## orthorhombic CaCo3Ga in Cmcm
ML-r2SCAN results
wavelength (dip in reflectance): 518 nm

## monoclinic KCrIn2Cl6 in P2_1/c
ML-r2SCAN with spin–orbit coupling results
conduction spin splitting: 0.0 meV